| crystal | space group | system | functional | remark | result |
|---|---|---|---|---|---|
| non-crystalline Te18.7Si10.5K8.2O62.5 | - | - | ML-r²SCAN+rVV10 | a learned potential made the glass | E 37.6 GPa |
| non-crystalline Sr20.5Si15.6Al4.9O59 | - | - | ML-r²SCAN+rVV10 | a learned potential made the glass | E 65 GPa |
| AgNbO3/KNb0.25Sb0.75O3 on SrTiO3(001) | - | - | an ML model of a dielectric-dependent hybrid + spin-orbit coupling | this method failed a lab check | valence-band edge of AgNbO3 above that of KNb0.25Sb0.75O3 1.37 eV |
| AgGa4In3Se8 | P1 | - | ML-r²SCAN+rVV10 | - | ΔH_f -0.59 eV atom⁻¹ |
| WPt8Cu | I4/mmm | - | ML-DFT (r2SCAN) | - | shear modulus μ 90 GPa |
| CaNaO2 | R-3m | - | ML-r²SCAN+U and HSE06 | - | high-frequency dielectric constant 2.86 |
| CaEuKO9Si3 | P2_1 | - | ML-DFT (r2SCAN) | - | predicted bandgap 0.64 eV |
| CaSe2 (101) surface | Pnnm | from the bulk band edges | ML-hybrid DFT (HSE06) | - | E_vac − E_VBM 5.51 eV |
| Cu2GeS3TeZn | P2/c | at 300 K | ML-DFT (r2SCAN) | - | monoisotopic lattice thermal conductivity 5.2 W/m-K |
| Cd2O8Pt3 | C2/m | - | ML-r²SCAN+U | - | shear modulus μ 40.5 GPa |
| As2OSr4 | I4/mmm | - | ML-hybrid DFT (HSE06) | - | predicted bandgap 1.81 eV |
| Sr6Zn2As2Te5 | R-3m | - | ML-r²SCAN+rVV10 | - | shear modulus μ 25.7 GPa |
| Cu2S4SnZn | I-4 | Cr_Cu, in the growth that favours it most | ML-r²SCAN with HSE06 band edges | further charges may be stable | formation energy with the Fermi level at midgap 1.55 eV |
| Mg4O12SnTi3 | C2/c | Mg_Sn–Sn_Mg double antisite, charge: 0 | ML-DFT (r2SCAN) | - | ΔE for site exchange of a nearby atom pair 0.51 eV |
| AuInZr | F-43m | Sn_In | ML-r²SCAN with HSE06 band edges | further charges may be stable | donor level (+/0) above E_v 0.62 eV |
| largely disordered BaPt on amorphous HfO2 | - | - | ML-DFT (r2SCAN) | a learned potential made the glass | unrelaxed W_sep 2.44 J/m2 |